Predictions of a model fitted to DFT:

Crystal, Symmetry, Theory, Remark, Result
orthorhombic BaPbO3(121)/cubic LaN(100) heterostructure, -, ML-r2SCAN+rVV10 with HSE06 band edges, -, VBO (film − the substrate) -1.08 eV
InZr on amorphous HfO2, -, ML-DFT-r2SCAN, a learned potential made the glass; this method failed a lab check, metal gate effective work function 3.65 eV
orthorhombic CuTe(001) on a tetragonal SrTiN2(001) substrate, -, ML-r2SCAN+rVV10, this method failed a lab check, interface separation energy 0.51 J/m²
Zn3TeS2, #9, "an ML model of a calculation of effective masses (r2SCAN on HSE06's structure, without spin-orbit coupling)", -, mean hole effective mass mh* 0.66 m₀
"a-Si–B–Al–O (24.3 at.% Si, 8.8 at.% B, 2.1 at.% Al and 64.9 at.% O)", -, ML-r2SCAN+rVV10, a learned potential made the glass, elastic modulus (E) 54 GPa
KNaCuNbO4, #82, an ML model of an optimally tuned hybrid with spin-orbit coupling, -, estimated Eg 4.30 eV
TaMoN contact to 4H-SiC(000-1), -, ML-DFT-r2SCAN, -, specific interfacial energy 0.31 J/m²
"β-In0.25Ga1.75O3/β-Al0.25In0.5Ga1.25O3 heterojunction, (001) orientation, at the in-plane lattice constant of β-Al0.5In0.5GaO3", -, an ML model of a dielectric-dependent hybrid+SOC, this method failed a lab check, VBO (first layer − the second layer) -0.12 eV